Estimated by a model fitted to DFT

Ca on Zr's site next to Mg on Zr's site in monoclinic ZrO2 (P21/c) was studied in ML-predicted HSE, where its binding energy (positive if they attract) (Fermi level at the conduction band's bottom) equals -0.58 eV.

The sodium–beryllium complex (Naᵢ–Be_C) in diamond (C) was studied in ML-predicted HSE, where its binding energy (positive if they attract) (Be_C(-1) + Na_i(+1) → Be_C–Na_i(0)) equals 2.31 eV.

The silicon–platinum complex (Siᵢ–Pt_Si) in Si-I was studied in ML-HSE, where its binding energy (positive if they attract) (between neutral defects) equals 2.51 eV.

Within estimated HSE, the zinc–tungsten complex (Zn_Al–W_Al) in wurtzite AlN (P6₃mc) is found to have a binding energy (positive if they attract) (Fermi level at the valence band's top) of 0.51 eV.

Within ML-estimated HSE, the iron–nitrogen complex (Feᵢ–N_O) in low quartz (SiO₂) is found to have a binding energy (positive if they attract) (N_O(0) + Fe_i(+1) → N_O–Fe_i(+1)) of 2.01 eV.

Within ML-estimated HSE, the cobalt–oxygen complex (Coᵢ–O_Ga) in monoclinic Ga₂O₃ is found to have a binding energy (positive if they attract) (O_Ga(0) + Co_i(+2) → O_Ga–Co_i(+2)) of 1.6 eV.

Within surrogate HSE, Ca on Hf's site next to interstitial Cr in monoclinic HfO2 (P21/c) is found to have a binding energy (positive if they attract) (Ca_Hf(-2) + Cr_i(+4) → Ca_Hf–Cr_i(+2)) of 2.61 eV.

Within surrogate HSE, the beryllium–silicon complex (Beᵢ–Si_Ga) in alpha-GaN is found to have a binding energy (positive if they attract) (Si_Ga(+1) + Be_i(+2) → Si_Ga–Be_i(+3)) of -0.97 eV.